Learned estimates of DFT results for known or invented materials:

## LaOBr(001) (P4/nmm)/Mg2Si(111) (Fm-3m) heterointerface
ML-r²SCAN+rVV10 with HSE06 band edges results
valence band offset of the film with respect to the substrate: -4.5 eV

## zirconium disilicide (010) [Cmmm]
ML-RPBE results
RPBE-calculated nitrogen adsorption energy ΔE_N*: -0.6 eV

## Zr8Mn21Ru4Pt3Rh28 [R3m]
ML-r2SCAN results
bulk modulus B_0: 188 GPa

## amorphous Al54Hf32Zn14 oxide
ML-r²SCAN+rVV10 results
remark: a learned potential made the glass
modulus of elasticity in tension: 144 GPa

## TaB2 [P6/mmm], (11-20) surface
an ML model of the study of adsorption in HSE06 (starting from r²SCAN's structures) results
HSE06 adsorption energy of CO: -1.6 eV

## Li2CuMo2O8 [P-1]
ML-HSE06 results
ΔH_f: -1.9 eV atom⁻¹

## amorphous Ge28Te72
ML-r²SCAN with HSE06's shift results
remark: a learned potential made the glass; this method failed a lab check
estimated E_g (Tauc): 0.5 eV

## Ag(111) (Fm-3m)/SnO2(101) (P42/mnm) interface, coincidence cell 2
ML-r²SCAN+rVV10 results
remark: this method failed a lab check
work of separation per unit area: 1.3 J m⁻²

## LaCu2 [P6/mmm]
ML-r2SCAN results
mean linear CTE at 300 K: 13 ×10⁻⁶ K⁻¹

## I4/mcm Co2B(101) on Pm-3m SrTiO3(100)
ML-r²SCAN+rVV10 results
remark: this method failed a lab check
work of separation per unit area: 2.0 J m⁻²

## HgxMg1−xS (x = 0.1875)/InxAl1−xAs (x = 0.4375) on a (001) GaAs substrate
ML-HSE06+SOC results
remark: this method failed a lab check
valence band offset of the first layer with respect to the second layer: -1.8 eV

## crystalline Ti3Ir on amorphous Al2O3
ML-r2SCAN results
remark: a learned potential made the glass; this method failed a lab check
effective work function: 3.9 eV

## Ca4O3(OH)2 [P-3m1], H(O)
ML-r²SCAN with HSE06 band edges results
remark: further charges may be stable
(+/0) charge transition level above the VBM: 4.3 eV

## SrCaMgP2 (0001) [P3m1]
ML-r2SCAN results
VBM depth below vacuum: 3.3 eV

## K(110) on Ga2O3(100) (β-gallia structure)
ML-r²SCAN+rVV10 results
remark: this method failed a lab check
interface separation energy: 0.6 J m⁻²

## (Ca,Ge)O_x-inserted amorphous SiO2/HfO2 (inserted cations: 50% Ca, 50% Ge)
ML-r2SCAN results
remark: a learned potential made the glass; this method failed a lab check; the HfO2 is largely crystalline
threshold-voltage change (ΔV_TH): -0.47 V